## AgScO2(0001)/tetragonal GeO2(110) interface
ML-r²SCAN+rVV10 results
remark: this method failed a lab check
work of separation: 0.93 J/m²

## HfThO4 [C2/c, monoclinic]
ML-DD-r²SCANH with spin-orbit coupling results
predicted band gap: 6.90 eV